Task: estimate the ML-r2SCAN+rVV10 result for Si-Ge-Te-Ga glass (31 at.% Ge, 20 at.% Te and 6 at.% Ga, balance Si) (remark: a learned potential made the glass).
Answer: tensile modulus 68 GPa

Q: What does an ML model of a dielectric-dependent hybrid + spin-orbit coupling give for the PbZr₀.₂₅Ge₀.₇₅O₃–Y₀.₅Bi₀.₅Al₀.₂₅Sc₀.₇₅O₃ heterointerface on a (001) PbSn₀.₅Ti₀.₅O₃ substrate (remark: this method failed a lab check)?
A: The conduction band lineup (Y₀.₅Bi₀.₅Al₀.₂₅Sc₀.₇₅O₃ measured from PbZr₀.₂₅Ge₀.₇₅O₃) is 1.09 eV.

Q: What does ML-DFT (r2SCAN) give for a crystalline CrY electrode on a-ZrO₂ (remark: a learned potential made the glass; this method failed a lab check)?
A: The EWF is 3.51 eV.

Task: estimate the ML-r2SCAN+rVV10 result for the V-ended vanadium aluminum carbide (0001)/titanium(0001) interface (remark: this method failed a lab check).
Answer: work of separation (WoS) 4.88 J m⁻²

Q: What does ML-DFT (r2SCAN) give for Ca₃Ni₄Cu₂(401̄) surface in C2/m?
A: The WF is 3.16 eV.

Q: What does ML-r2SCAN with HSE06 band edges give for a Sr_Ca center in SrCa₄Lu₈Zn₃O₂₀ in R3m (remark: further charges may be stable)?
A: The donor level (1+/0) above Ev is 0.55 eV.

Q: What does ML-r2SCAN+rVV10 give for β-calcium(110) surface?
A: The surface energy is 0.55 J m⁻².

Task: estimate the ML-DD-r2SCANH with spin-orbit coupling result for ZnGeWO₆ in P312.
Answer: estimated bandgap 4.36 eV

Task: estimate the ML-DFT (r2SCAN) result for Fe₃MoW₂(001) surface in Cmmm.
Answer: WF 4.76 eV

Task: estimate the ML-hybrid DFT (HSE06) result for an Oᵢ center in Ca₂ZnO₃ in P3̄m1 (remark: further charges may be stable).
Answer: donor level (1+/0) above Ev 0.74 eV

Task: estimate the ML-DFT (r2SCAN) result for CsSrHfSbO6 in F-43m.
Answer: conduction-band effective mass 0.39 m_0

Q: What does ML-r2SCAN+U, without spin-orbit coupling, over all directions give for Tl₂FeMnO₆ in R3?
A: The conduction-band effective mass is 0.40 m_0.

Task: estimate the ML-DFT (r2SCAN) result for Sc₃Os₃GeAs₂(101̄1) surface in P6̄2m.
Answer: surface energy 1.79 J m⁻²

Q: What does ML-DFT (r2SCAN) give for MgZn₂S₃ in Cmc2₁?
A: The formation energy is -1.20 eV/atom.

Task: estimate the ML-r2SCAN+rVV10 result for SiBLaON glass (28.9 at.% Si, 3.1 at.% B, 2.8 at.% La, 61.9 at.% O and 3.3 at.% N) (remark: a learned potential made the glass).
Answer: tensile modulus 66 GPa

Task: estimate the ML-r2SCAN+rVV10 with HSE06 band edges result for Ni on Cu's site in Cu2CdSiTe2Se2 in Fmm2 (remark: further charges may be stable).
Answer: donor level (1+/0) above Ev 0.38 eV

Task: estimate the ML-DFT (r2SCAN) result for Sn₃SeO₃ in Pm.
Answer: estimated bandgap 0.90 eV

Q: What does an ML model of the study of adsorption in HSE06 (starting from r2SCAN's structures) give for corundum-type Mg₄Nb₂O₉(101̄2) surface?
A: The OH adsorption energy (HSE06) is 1.49 eV.

Task: estimate the ML-DFT (r2SCAN) result for CaSb₄As₂ in P2₁2₁2.
Answer: estimated bandgap 0.10 eV

Q: What does ML-r2SCAN on a learned potential's paths give for Mgᵢ diffusion in Mg₂InGe₄RuRh in P6̄ (path: the easiest)?
A: The Em is 0.44 eV.

Task: estimate the ML-r2SCAN+U result for Ag₂Fe₂ZrO₅ in C2/m.
Answer: estimated bandgap 0.94 eV

Q: What does ML-HSE06 + spin-orbit coupling give for the Al₀.₆₈₇₅Ga₀.₃₁₂₅P₀.₈₁₂₅Sb₀.₁₈₇₅–GaAs₀.₈₁₂₅P₀.₁₈₇₅ heterointerface on a (110) Ge substrate (remark: this method failed a lab check)?
A: The valence band lineup (Al₀.₆₈₇₅Ga₀.₃₁₂₅P₀.₈₁₂₅Sb₀.₁₈₇₅ measured from GaAs₀.₈₁₂₅P₀.₁₈₇₅) is -0.27 eV.

Task: estimate the ML-r2SCAN+rVV10 with HSE06 band edges result for nickel monoboride (010) (Cmcm)/zinc antimonate (101) (P4₂/mnm) (remark: this method failed a lab check).
Answer: n-type Schottky barrier -0.05 eV

Q: What does ML-r2SCAN+rVV10 give for monolayer SnSe2 on Cu(100)?
A: The unrelaxed interfacial cleavage energy is 3.07 J m⁻².